Machine-learning estimates, not calculations

formula; system; theory; migration barrier [eV]
bixbyite In2O3; Fe interstitial [0]; ML-r2SCAN; 0.84